Estimates for ideal, clean interfaces

Task: estimate the surrogate r2SCAN+rVV10 result for the P4/mmm FePt (100)/Fd-3m LaRh2 (110) interface.
Answer: ideal work of separation (W_sep) 4.21 J/m2

Q: What does surrogate r2SCAN+rVV10 give for the I41/amd ScPO4 (110)/R-3c Fe2O3 (01-12) interface?
A: The ideal work of separation (W_sep) is 0.45 J/m2.

Task: estimate the surrogate r2SCAN+rVV10 result for the P4/mbm Hf3Si2 (111)/Pmn21 Cu2CdSiS4 (110) interface (remark: this method failed a lab check: work of separation).
Answer: ideal work of separation (W_sep) 1.97 J/m2

Q: What does surrogate r2SCAN+rVV10 give for the Pm-3m LaPd3 (110)/P6/mmm LaGa2 (0001) interface?
A: The ideal work of separation (W_sep) is 2.77 J/m2.

Q: What does surrogate r2SCAN+rVV10 give for the Fm-3m TaC (100)/P212121 BaGeO3 (001) interface (remark: this method failed a lab check: work of separation)?
A: The ideal work of separation (W_sep) is 0.82 J/m2.

Q: What does surrogate r2SCAN+rVV10 give for the I4/mcm Mo5Ge3 (101)/R-3m PdCoO2 (0001) interface?
A: The ideal work of separation (W_sep) is 4.88 J/m2.

Task: estimate the surrogate r2SCAN+rVV10 result for the I-42d CuInSe2 (110)/P-4m2 AlGaAs2 (112) [zincblende (110)] interface.
Answer: ideal work of separation (W_sep) 1.44 J/m2

Q: What does surrogate r2SCAN+rVV10 give for the Pm-3m RuAl (110)/Fm-3m RbI (110) interface (remark: this method failed a lab check: work of separation)?
A: The ideal work of separation (W_sep) is 0.55 J/m2.

Task: estimate the surrogate r2SCAN+rVV10 result for the P-3m1 NiTe2 (0001)/P6/mmm AlB2 (0001) interface.
Answer: ideal work of separation (W_sep) 1.02 J/m2

Task: estimate the surrogate r2SCAN+rVV10 result for P63/mmc Tc(10-10) on Pcca BiGaO3(001) (remark: this method failed a lab check: work of separation).
Answer: ideal work of separation (W_sep) 1.77 J/m2

Q: What does surrogate r2SCAN+rVV10 give for the Pm-3m YZn (100)/P63/mmc Zn (0001) interface?
A: The ideal work of separation (W_sep) is 2.37 J/m2.

Q: What does surrogate r2SCAN+rVV10 give for the P-31c Ti6O (0001)/Fm-3m PbSe (110) interface (remark: this method failed a lab check: work of separation)?
A: The ideal work of separation (W_sep) is 2.32 J/m2.